Surrogate-model predictions

We ran ML-HSE06 on the Cl_N-Li_i pair in wurtzite GaN and found that its neutral binding energy is 0.22 eV.
When Mg on Zr's site next to Nb on Zr's site in monoclinic ZrO2 (space group P21/c) is calculated with ML-estimated HSE06, the binding energy for Mg_Zr(0) + Nb_Zr(+1) → Mg_Zr–Nb_Zr(+1) is 0.18 eV.
When a complex of Mo substituting for La and a single Na interstitial at nearest-neighbour separation in rhombohedral LaAlO3 is calculated with estimated HSE06, the reaction energy gain for Mo_La(+2) + Na_i(+1) → Mo_La–Na_i(+3) is 0.07 eV.
We ran surrogate HSE06 on the nearest-neighbour configuration of a single O interstitial and one Si atom in place of a host As atom in zinc-blende GaAs and found that its charge-neutral pair binding energy is 0.37 eV.